Estimates for ideal, clean interfaces

## Fm-3m Co(110) on I4/mcm Nb5Si3(110)
ML-estimated r2SCAN+rVV10 results
work of interfacial separation: 4.31 J/m2

## P63/mmc Ta2AlC (0001) grown on I4/mcm TiSb2 (112)
ML-estimated r2SCAN+rVV10 results
work of interfacial separation: 3.78 J/m2

## P-3m1 Mg3Nb6O11 (10-10) grown on R-3m LaCuO2 (01-12)
ML-estimated r2SCAN+rVV10 results
work of interfacial separation: 1.89 J/m2

## Pm-3m TmIn3 (100) grown on Fm-3m BaF2 (110)
ML-estimated r2SCAN+rVV10 results
remark: this method failed a lab check: work of separation
work of interfacial separation: 0.7 J/m2

## Li (110)/Nb-terminated Nb2AlC (0001) (211 MAX type) stack
ML-estimated r2SCAN+rVV10 results
remark: this method has passed no lab check, and failed one on pairs that react
work of separation (WoS): 2.4 J/m2

## P63/mmc Ti(10-11) on R-3m NaYS2(10-14)
ML-estimated r2SCAN+rVV10 results
remark: this method failed a lab check: work of separation
work of interfacial separation: 1.47 J/m2

## Pnma Ir3Si4 (100) grown on I4mm BaSrTi2O6 (110) [perovskite (100)]
ML-estimated r2SCAN+rVV10 results
remark: this method failed a lab check: work of separation
work of interfacial separation: 1.93 J/m2

## Ce(001) on Zr-ended SrZrO3(010) (orthorhombic perovskite structure)
ML-estimated r2SCAN+rVV10 results
remark: this method failed a lab check: a work of adhesion's change between two substrates
work of separation (WoS): 1.76 J/m2

## Fd-3m NdMg2 (110) grown on Pnma Ca2GeO4 (100)
ML-estimated r2SCAN+rVV10 results
remark: this method failed a lab check: work of separation
work of interfacial separation: 1.24 J/m2

## Fm-3m Pd (100) grown on Pbam Bi2Al4O9 (010)
ML-estimated r2SCAN+rVV10 results
remark: this method failed a lab check: work of separation
work of interfacial separation: 0.61 J/m2

## P-6m2 MoC(11-20) on Pm-3m Sr3BiN(110)
ML-estimated r2SCAN+rVV10 results
remark: this method failed a lab check: work of separation
work of interfacial separation: 1.45 J/m2

## Fdd2 Y3Ge5 (001) grown on P63/mmc Zn (0001)
ML-estimated r2SCAN+rVV10 results
work of interfacial separation: 1.31 J/m2

## Fm-3m LaH2 (111) grown on Fm-3m VN (100)
ML-estimated r2SCAN+rVV10 results
work of interfacial separation: 1.7 J/m2

## Pmmn Ag3Sn (001) grown on P-3m1 TiS2 (0001)
ML-estimated r2SCAN+rVV10 results
remark: this method failed a lab check: work of separation
work of interfacial separation: 0.8 J/m2

## I4/mmm TiGa3 (112) grown on Pm-3m LaAlO3 (100)
ML-estimated r2SCAN+rVV10 results
remark: this method failed a lab check: work of separation
work of interfacial separation: 1.69 J/m2

## Im-3m Mo(110) on P63/mmc Ta3AlC2(0001)
ML-estimated r2SCAN+rVV10 results
work of interfacial separation: 5.59 J/m2

## Pm-3n V3Si(100) on Pm-3m Ti3AlC(100)
ML-estimated r2SCAN+rVV10 results
work of interfacial separation: 3.74 J/m2

## Ama2 Sr2GeSe4(100) on P-3m1 La2O2S(01-11)
ML-estimated r2SCAN+rVV10 results
work of interfacial separation: 0.47 J/m2

## Na(110) on TiSi(001) (FeB structure)
ML-estimated r2SCAN+rVV10 results
remark: this method has passed no lab check, and failed one on pairs that react
work of separation (WoS): 1.03 J/m2

## P63/mmc Sr (10-11) grown on Pm-3m BaZrO3 (100)
ML-estimated r2SCAN+rVV10 results
remark: this method failed a lab check: work of separation
work of interfacial separation: 1.49 J/m2

## P-3m1 Ta2C (10-10) grown on Fm-3m NaF (100)
ML-estimated r2SCAN+rVV10 results
remark: this method failed a lab check: work of separation
work of interfacial separation: 1.33 J/m2

## Ni(001) on BaF2(110) (fluorite structure)
ML-estimated r2SCAN+rVV10 results
remark: this method failed a lab check: a work of adhesion's change between two substrates
work of separation (WoS): 0.59 J/m2

## Pm-3m YZn (111) grown on P63/mmc MoSe2 (0001)
ML-estimated r2SCAN+rVV10 results
remark: this method failed a lab check: work of separation
work of interfacial separation: 1.21 J/m2

## Fm-3m Fe3Al (110) grown on P-43m Cu3TaSe4 (110)
ML-estimated r2SCAN+rVV10 results
remark: this method failed a lab check: work of separation
work of interfacial separation: 1.43 J/m2

## I4/mcm TiSb2 (110) grown on Fm-3m NdSb (100)
ML-estimated r2SCAN+rVV10 results
work of interfacial separation: 1.07 J/m2

## Fm-3m Cu(100) on Pnma NiGe(101)
ML-estimated r2SCAN+rVV10 results
work of interfacial separation: 3 J/m2

## P63/mcm Ta5N6 (0001) grown on Pm-3m LuMg (100)
ML-estimated r2SCAN+rVV10 results
work of interfacial separation: 3.4 J/m2

## Fm-3m ScSe (100) grown on I41/amd TaBO4 (110)
ML-estimated r2SCAN+rVV10 results
remark: this method failed a lab check: work of separation
work of interfacial separation: 1.17 J/m2

## I4/m Nb5Se4 (100) grown on Fm-3m SnTe (100)
ML-estimated r2SCAN+rVV10 results
remark: this method failed a lab check: work of separation
work of interfacial separation: 0.28 J/m2

## Pnma Pt2Ge3 (100) grown on Im-3m Cs (110)
ML-estimated r2SCAN+rVV10 results
work of interfacial separation: 1.09 J/m2

## Fm-3m ThGe (100) grown on Fm-3m Au (110)
ML-estimated r2SCAN+rVV10 results
work of interfacial separation: 2.66 J/m2

## Fddd TiGe2 (001) grown on P63/mmc Co (0001)
ML-estimated r2SCAN+rVV10 results
work of interfacial separation: 3.83 J/m2